Q: What does ML-r2SCAN shifted to the HSE06 gap give for cubic Tm2O3 (remark: 4f levels left out)?
A: The predicted excess of the optical onset over the energy gap is 0.098 eV.

Task: estimate the ML-r2SCAN shifted to the HSE06 gap result for Ga5Al15Er12O48 (space group Ia-3d) (remark: 4f levels left out).
Answer: predicted excess of the optical onset over the energy gap 0.358 eV